Predictions of a model fitted to DFT for possibly hypothetical materials (not calculations)

formula & space group & functional & largest longitudinal d [pC/N] \\
\hline
Ag2 Cd1 Ge1 Se4 & Pmn2_1, #31 & ML-r2SCAN & 7.5 \\